Estimated by a model fitted to DFT

## tetragonal TiAl3(001)/tetragonal CaZnF4(101) interface
ML-estimated r²SCAN+rVV10 results
remark: this method failed a lab check: work of separation
W_sep: 1.58 J m-2

## monoclinic ZrTe3(001)/orthorhombic Bi2Al4O9(010) interface
ML-estimated r²SCAN+rVV10 results
remark: this method failed a lab check: work of separation
W_sep: 0.2 J m-2

## cubic Mo3Si(111)/tetragonal ScVO4(100) interface
ML-estimated r²SCAN+rVV10 results
remark: this method failed a lab check: work of separation
W_sep: 1.76 J m-2

## tetragonal Y2BiO2(103)/hexagonal Ni3N(10-11) interface
ML-estimated r²SCAN+rVV10 results
W_sep: 2.31 J m-2

## orthorhombic Nb3B4(101)/hexagonal CuS(0001) interface
ML-estimated r²SCAN+rVV10 results
W_sep: 3.48 J m-2

## cubic ZrN(100)/cubic C(110) interface
ML-estimated r²SCAN+rVV10 results
remark: this method failed a lab check: work of separation
W_sep: 3.48 J m-2

## P21/c As2Se3(010) on P4/nmm LaCuOSe(100)
ML-estimated r²SCAN+rVV10 results
W_sep: 0.5 J m-2

## 4H SiC(0001)B/hexagonal K3Sb(0001) interface
ML-estimated r²SCAN+rVV10 results
W_sep: 1.82 J m-2

## rhombohedral KDyS2(10-14)/monoclinic BiSe2(100) interface
ML-estimated r²SCAN+rVV10 results
W_sep: 0.56 J m-2

## tetragonal SnO2(100)/tetragonal LaSF(001) interface
ML-estimated r²SCAN+rVV10 results
W_sep: 0.51 J m-2

## monoclinic NbTe2(20-1)/trigonal ZrS2(0001) interface
ML-estimated r²SCAN+rVV10 results
remark: this method failed a lab check: work of separation
W_sep: 0.34 J m-2

## Pm-3m ZrRu(100) on C2/m Hf2Te(001)
ML-estimated r²SCAN+rVV10 results
W_sep: 2.58 J m-2

## orthorhombic KO(110)/orthorhombic BaCu2Se2(001) interface
ML-estimated r²SCAN+rVV10 results
W_sep: 0.88 J m-2

## orthorhombic V3B4(110)/tetragonal InGaP2(100) [zincblende (110)] interface
ML-estimated r²SCAN+rVV10 results
remark: this method failed a lab check: work of separation
W_sep: 1.95 J m-2

## orthorhombic SrBi2Ta2O9(100)/tetragonal ZnIn2Se4(100) interface
ML-estimated r²SCAN+rVV10 results
W_sep: 0.67 J m-2

## hexagonal Re(10-10)/orthorhombic W2C(010) interface
ML-estimated r²SCAN+rVV10 results
W_sep: 5.44 J m-2

## P6/mmm HfB2(0001) on Fd-3m ZrMo2(111)
ML-estimated r²SCAN+rVV10 results
W_sep: 7.48 J m-2

## hexagonal ZnS(0001)A/trigonal SnSe2(0001) interface
ML-estimated r²SCAN+rVV10 results
W_sep: 0.18 J m-2

## cubic Cu(110)/hexagonal NbN(10-10) interface
ML-estimated r²SCAN+rVV10 results
W_sep: 2.16 J m-2

## orthorhombic ScSi(010)/cubic TlBr(110) interface
ML-estimated r²SCAN+rVV10 results
remark: this method failed a lab check: work of separation
W_sep: 1.03 J m-2

## Pm-3m ScAl3(111) on P63/mmc BaAgSb(0001)
ML-estimated r²SCAN+rVV10 results
remark: this method failed a lab check: work of separation
W_sep: 0.63 J m-2

## orthorhombic AlInN2(110) [wurtzite (10-10)]/cubic BP(111)B interface
ML-estimated r²SCAN+rVV10 results
W_sep: 3.01 J m-2

## Pm-3m YZn(100) on Pm-3m SmRh(111)
ML-estimated r²SCAN+rVV10 results
W_sep: 3.32 J m-2

## tetragonal Gd2BiO2(001)/rhombohedral PdCoO2(0001) interface
ML-estimated r²SCAN+rVV10 results
W_sep: 5.49 J m-2

## R-3m PtTe(0001) on Fm-3m Ir(110)
ML-estimated r²SCAN+rVV10 results
W_sep: 2.38 J m-2

## cubic TbZn(110)/orthorhombic Fe3Al2Si4(021) interface
ML-estimated r²SCAN+rVV10 results
W_sep: 2.87 J m-2

## orthorhombic Pd3B(001)/cubic Na2O(110) interface
ML-estimated r²SCAN+rVV10 results
remark: this method failed a lab check: work of separation
W_sep: 1.96 J m-2

## I41/amd WB(001) on Fm-3m ScSb(100)
ML-estimated r²SCAN+rVV10 results
W_sep: 1.84 J m-2

## P-6m2 MoC(10-10) on P4/nmm LaOF(100)
ML-estimated r²SCAN+rVV10 results
remark: this method failed a lab check: work of separation
W_sep: 0.83 J m-2

## orthorhombic Cs2S3(010)/cubic NaCl(100) interface
ML-estimated r²SCAN+rVV10 results
W_sep: 0.22 J m-2

## cubic V(110)/orthorhombic YGe(001) interface
ML-estimated r²SCAN+rVV10 results
W_sep: 2.81 J m-2

## Pm-3m YZn(111) on Ibam SiSe2(010)
ML-estimated r²SCAN+rVV10 results
remark: this method failed a lab check: work of separation
W_sep: 1.96 J m-2